Estimates, from a fitted model

Columns: ML-estimated volume per atom [Å³]; ML-estimated Debye temperature [K]; ML-estimated melting point [K]; ML-estimated compression modulus [GPa]; ML-estimated thermal conductivity [W/(m K)]
RhErBa$_{3}$O$_{6}$, 15.9, 337, 1959, 113, 1.3
CuK$_{2}$H$_{4}$Br$_{4}$O$_{2}$, 19.2, 184, 545, 16.5, 1.0
B$_{10}$Co$_{29}$Ge$_{4}$Nd$_{3}$, 11.0, 447, 1599, 196, 7.5
Ba2ZnCl6 (P21/c), 27, 210, 961, 29.9, 0.77
LiH$_{4}$C$_{5}$SClO$_{3}$ (P-1, no. 2), 11.9, 282, 532, 14.6, 1.8
Mn$_{6}$KP$_{7}$S$_{24}$, 22, 251, 993, 26.8, 2.6
BiZnTl$_{5}$, 28, 84.2, 494, 33.4, 15
CeCsSnH, 31, 160, 1068, 25.6, 1.1
LuCe2, 33, 136, 1055, 25.7, 9
Ba$_{2}$MnNaO$_{9}$V$_{2}$, 14.5, 356, 1463, 72, 1.5
Mn$_{7}$N$_{4}$, 10.3, 501, 1619, 142, 15
PdZn$_{2}$P, 15.3, 278, 1035, 107, 19
Cd$_{3}$Li$_{2}$Si$_{3}$O$_{10}$, 11.7, 450, 1475, 98, 3.2
Zn5S2I6, 32, 159, 900, 22.6, 1.0
K2P2Mo2TeO14, 14.5, 327, 1010, 40.7, 1.6
DyMo2, 19.6, 264, 2027, 148, 23
Zr$_{6}$CoN$_{9}$, 11.9, 553, 2242, 213, 4.7
Mn$_{3}$Sb$_{2}$H$_{26}$C$_{6}$S$_{6}$N$_{8}$, 11.9, 268, 585, 17.6, 1.9
BaCd$_{2}$S$_{2.26}$Se$_{0.59}$, 26, 218, 1458, 48.3, 1.1
Ba3ZnGeN4, 18.5, 282, 1487, 75, 1.5
TaNaS$_{3}$, 21, 240, 1163, 43.3, 1.1
SnP2O6 (Pmna), 14.0, 346, 887, 35.3, 2.6
PNi$_{2}$HO$_{5}$, 10.0, 521, 1386, 100, 4.5
LaGe$_{3}$B, 18.6, 298, 1298, 89, 21
Mo$_{2}$Fe$_{2}$SrCl$_{2}$O$_{7}$, 16.5, 295, 1315, 52, 2.1
Rb$_{1.2}$Na$_{0.8}$NbAgS$_{4}$ (Fddd, no. 70), 28, 174, 991, 18.9, 0.77
Li$_{2}$B$_{4}$H$_{4}$O$_{8.8}$S$_{0.2}$, 8.9, 510, 745, 41.3, 2.1
Y2SnCO7, 12.0, 504, 1830, 147, 1.8
CuSmB$_{5}$O$_{10}$, 9.6, 661, 1461, 145, 4.9
YCs$_{2}$Se$_{5}$, 34, 155, 1066, 20.5, 0.66
Nb$_{3}$LaRb$_{2}$O$_{10}$, 15.2, 384, 1614, 82, 1.5
Sr8Ga4Cu3N5, 21, 299, 1213, 61, 4.8